Estimates for ideal, clean interfaces

With ML-r²SCAN+rVV10, we obtain for a film of cubic LuRh2 (111) on rhombohedral Fe2O3 (0001) (remark: this method failed a lab check: work of separation) a work per unit area to separate the interface into two free surfaces of 4.5 J/m2.